Rough figures, taken from calculations and perturbed at random

According to approximate HSE06, substitutional nitrogen on the oxygen site paired with a hydrogen interstitial defect in zincite (zinc oxide) has an E_b for (N_O-H_i)^• formed from N_O^× + H_i^• (isolated defects minus complex) of 0.28 eV.
According to approximate HSE06, substitutional fluorine on the oxygen site paired with substitutional molybdenum on the indium site in bixbyite indium oxide [Ia-3] has an E_b for (F_O-Mo_In)^•• formed from F_O^• + Mo_In^• (isolated defects minus complex) of -0.23 eV.
At the approximate HSE06 level, substitutional lanthanum on the calcium site paired with a native fluorine interstitial in alpha-calcium fluoride shows an E_b for neutral defects (isolated defects minus complex) of 6.92 eV.
At the approximate HSE06 level, substitutional iron on the gallium site paired with substitutional zinc on the gallium site in monoclinic gallium oxide shows an E_b for Fermi level at the host's own trapped hole's level (isolated defects minus complex) of 0.08 eV.
According to approximate HSE06, substitutional strontium on the hafnium site paired with a hydrogen interstitial defect in ordered Hf0.5Zr0.5O2 [Pc] (long-range-ordered alloy) has an E_b for (Sr_Hf-H_i)′ formed from Sr_Hf′′ + H_i^• (isolated defects minus complex) of 0.57 eV.
According to approximate HSE06, substitutional carbon on the nitrogen site paired with a nitrogen-on-oxygen antisite defect in disilicon dinitride oxide [Cmc21] has an ε(−1/−2) − E_v of 3.31 eV.
According to approximate HSE06, boron on a lattice site paired with a nickel interstitial defect in diamond cubic silicon has an E_b for (B_Si-Ni_i)′ formed from B_Si′ + Ni_i^× (isolated defects minus complex) of 0.39 eV.
According to approximate HSE06, a vacant carbon site paired with a hydrogen interstitial defect in 3C-silicon carbide [F-43m] has an E_b for neutral defects (isolated defects minus complex) of 2.81 eV.
According to approximate HSE06, interstitial F in alpha-quartz SiO2 [P3221] (remark: F_i can rearrange into a lower defect) has an acceptor ionization energy (0/−1) of 1.92 eV.
According to approximate HSE06, F on O's site next to a vacancy of Ti in tetragonal SrTiO3 [I4/mcm] (remark: sensitive to the host's soft mode; the perfect host can distort, which the reference lacks; the host may rearrange around F_O–v_Ti(+1); F_O–v_Ti can rearrange into a lower defect; the host may rearrange around v_Ti(0); v_Ti can rearrange into a lower defect) has an E_b for (F_O-Va_Ti)^• formed from F_O^• + Va_Ti^× (isolated defects minus complex) of 0.16 eV.
According to approximate HSE06, Be migration by the interstitial mechanism in GaAs [F-43m] (zinc-blende, charge +2) has a migration energy (E_m) for three-dimensional transport of 0.83 eV.
At the approximate HSE06 level, substitutional phosphorus on the germanium site paired with a vacant silicon site in zinc blende Si0.5Ge0.5 (long-range-ordered alloy) shows an E_b for (P_Ge-Va_Si)′ formed from P_Ge^• + Va_Si′′ (isolated defects minus complex) of 1.51 eV.
At the approximate HSE06 level, substitutional beryllium on the gallium site paired with substitutional beryllium on the gallium site in wurtzite gallium nitride [P63mc] shows an ε(−1/−2) − E_v of 0.98 eV.
At the approximate HSE06 level, a native oxygen interstitial paired with a native oxygen interstitial in monoclinic hafnium oxide (remark: O_i–O_i(0) is lower with its parts further apart) shows an E_b for (O_i-O_i)^× formed from O_i^× + O_i^× (isolated defects minus complex) of 0.06 eV.
At the approximate HSE06 level, substitutional boron on the silicon site paired with substitutional phosphorus on the silicon site in beta-silicon nitride [P63/m] shows an E_b for (B_Si-P_Si)^• formed from B_Si^× + P_Si^• (isolated defects minus complex) of 0.36 eV.
At the approximate HSE06 level, F on O's site next to a vacancy of O in theta-Al2O3 [C2/m] shows an E_c − ε(+3/+1) of 3.76 eV.